Values estimated by a neural network for real and hypothetical materials (not calculations)

When MgZn<sub>2</sub>CdSe<sub>2</sub>S<sub>2</sub> (C2/c, #15) is calculated with ML-DFT-r2SCAN, the low-frequency dielectric constant is 8.7.

We ran ML-DFT-r2SCAN on La<sub>7</sub>Tm<sub>2</sub>Al<sub>4</sub>Co<sub>2</sub>Ge<sub>8</sub> (Cmmm, #65) and found that its modulus of rigidity is 51 GPa.